Estimates for ideal, clean interfaces

Task: estimate the ML-predicted r2SCAN+rVV10 result for hexagonal MoSe2(0001) grown on trigonal ZrSe2(0001).
Answer: ideal work of separation (W_sep) 0.3 J/m2

Q: What does ML-predicted r2SCAN+rVV10 give for cubic PtP2(110) grown on hexagonal MoS2(0001)?
A: The ideal work of separation (W_sep) is 0.32 J/m2.

Task: estimate the ML-predicted r2SCAN+rVV10 result for tetragonal Mo5Si3(110) grown on cubic RuSi(100) (remark: this method failed a lab check: work of separation).
Answer: ideal work of separation (W_sep) 4.08 J/m2

Q: What does ML-predicted r2SCAN+rVV10 give for cubic ScS(100) grown on tetragonal CoPt(001)?
A: The ideal work of separation (W_sep) is 2.6 J/m2.

Q: What does ML-predicted r2SCAN+rVV10 give for Pnma TiB(001) on Pm-3m NiAl(110)?
A: The ideal work of separation (W_sep) is 3.54 J/m2.

Q: What does ML-predicted r2SCAN+rVV10 give for Im-3m Li(111) on Fm-3m VH2(111)?
A: The ideal work of separation (W_sep) is 1.52 J/m2.

Task: estimate the ML-predicted r2SCAN+rVV10 result for fcc Au(111) grown on cubic Fe(110).
Answer: ideal work of separation (W_sep) 3.23 J/m2

Task: estimate the ML-predicted r2SCAN+rVV10 result for orthorhombic CrB(010) grown on tetragonal CuAl2(101).
Answer: ideal work of separation (W_sep) 4.06 J/m2

Task: estimate the ML-predicted r2SCAN+rVV10 result for P42/mnm SnO2(100) on Pnna BiTaO4(110).
Answer: ideal work of separation (W_sep) 1.78 J/m2

Q: What does ML-predicted r2SCAN+rVV10 give for hexagonal Tm(10-10) grown on α2-Ti3Al(10-10)?
A: The ideal work of separation (W_sep) is 3 J/m2.

Task: estimate the ML-predicted r2SCAN+rVV10 result for Fm-3m ScSe(100) on P6/mmm TaB2(10-12).
Answer: ideal work of separation (W_sep) 2.07 J/m2

Q: What does ML-predicted r2SCAN+rVV10 give for Fm-3m RbH(100) on P63/mmc MoTe2(0001)?
A: The ideal work of separation (W_sep) is 0.3 J/m2.

Task: estimate the ML-predicted r2SCAN+rVV10 result for tetragonal Mo3B2(201) grown on tetragonal CuAu(101).
Answer: ideal work of separation (W_sep) 3.5 J/m2

Q: What does ML-predicted r2SCAN+rVV10 give for rhombohedral NaHoS2(10-14) grown on cubic CsPbCl3(100)?
A: The ideal work of separation (W_sep) is 0.64 J/m2.

Task: estimate the ML-predicted r2SCAN+rVV10 result for tetragonal Nb5Ge3(101) grown on monoclinic HfSe3(10-1) (remark: this method failed a lab check: work of separation).
Answer: ideal work of separation (W_sep) 2.55 J/m2

Q: What does ML-predicted r2SCAN+rVV10 give for rhombohedral CaPtF6(01-12) grown on cubic PbTe(110)?
A: The ideal work of separation (W_sep) is 0.52 J/m2.